## interface of GaN with CdZnO (18.75% Cd) on AlN(0001)
ML-HSE06 + SOC results
remark: this method failed a lab check
valence band offset ΔEv (positive if lower in Cd0.1875Zn0.8125O): -0.24 eV

## crystalline TiVN2 on amorphous SiO2
ML-r2SCAN results
remark: a learned potential made the glass; this method failed a lab check
effective work function of the metal on the dielectric: 3.71 eV

## Ni3P(100) (I-4)/InGa3N4(010) (Cm) [wurtzite (11-20)] interface
ML-r2SCAN+rVV10 with HSE06 band edges results
remark: this method failed a lab check
φBn: 0.50 eV

## glassy Sb34Sn10Se56
ML-r2SCAN with HSE06's shift results
remark: a learned potential made the glass; this method failed a lab check
estimated Tauc gap: 1.10 eV